Estimates for ideal, clean interfaces

Formula  Functional  Remark  Work of separation W_sep [J/m²]
Li2CN2 (101) with a Gd2BiO2 (103) overlayer  surrogate r2SCAN+rVV10  this method failed a lab check: work of separation  0.63
PbBr2 (001) with a CrB4 (001) overlayer  surrogate r2SCAN+rVV10  this method failed a lab check: work of separation  0.79
TbMg (111) with a NdCd (111) overlayer  surrogate r2SCAN+rVV10  -  2.41
P63/mcm Ti5Si3(10-10) on Pnma GeS(001)  surrogate r2SCAN+rVV10  this method failed a lab check: work of separation  2.98
Fm-3m Au(100) on Pca21 PtGeSe(100)  surrogate r2SCAN+rVV10  this method failed a lab check: work of separation  1.71
NaRhO2 (0001) with a Pt3Si (11-1) overlayer  surrogate r2SCAN+rVV10  this method failed a lab check: work of separation  1.22
I4/mmm TaNi2(001) on Fm-3m LiF(100)  surrogate r2SCAN+rVV10  this method failed a lab check: work of separation  0.48
P-3m1 Ti2O(10-10) on Fm-3m Rb2Se(111)  surrogate r2SCAN+rVV10  this method failed a lab check: work of separation  1.06